Machine-learning estimates, not calculations

Crystal & Theory & Separation work [J m⁻²] \\
\hline
Ta$_{2}$Se$_{3}$(10-1) with a TaNi$_{3}$(001) overlayer & ML-predicted r²SCAN+rVV10 & 1.7 \\